Properties predicted by machine learning for possibly hypothetical materials:

a-ZrO2-Al2O3-Y2O3-BaO (molar ratio 59.1:13.2:12.6:15.1); ML-r2SCAN+rVV10 (remark: a learned potential made the glass); density: 4.98 g/cm^3
hexagonal Bi2Co2Ba2O (P63/mmc, no. 194), neutral vacancy on the Bi sublattice (V_Bi), in the bismuth-rich limit; ML-r2SCAN+rVV10; E_f: 2.79 eV
rocksalt neodymium(II) oxide, (100) surface; ML-RPBE; ΔE_N (RPBE): 0.19 eV
Na2UPuN4 (P2/m); ML-r²SCAN; mh: 1.94 m_0
CaO(100)/IrP3(100); ML-r2SCAN+rVV10 with HSE06 band edges; VBO (film − the substrate): -2.48 eV
rhombohedral Sc4Ra3O9 (R-3, no. 148), (01-12) surface, from the bulk band edges; ML-HSE06; VBM depth below vacuum: 4.83 eV
monoclinic RbSb2 (C2/m, no. 12), C at the Sb position (C_Sb); ML-r2SCAN+rVV10 with HSE06 band edges (remark: further charges may be stable); transition level ε(0/-1) measured from the VBM: 0.43 eV
V(110) on ThO2(111) (fluorite structure); ML-r2SCAN+rVV10 (remark: this method failed a lab check); ideal work of separation: 1.87 J m-2
rhombohedral Tc3Nb5O23 (R3, no. 146); ML-r²SCAN (remark: without LO-TO splitting); highest Γ-point phonon frequency: 1055 cm^-1
YZn3/Si(110) interface; ML-r2SCAN with HSE06 band edges (remark: this method failed a lab check); barrier height ΦBn: 0.38 eV
Fe76Hf17B7 amorphous alloy; ML-r²SCAN (remark: a learned potential made the glass; the modulus is about 15% above a fully relaxed glass's); Young's modulus E: 132 GPa
triclinic Cu4TeAs2PS8 (P-1, no. 2), (100) surface; ML-r²SCAN; VBM depth below vacuum: 5.26 eV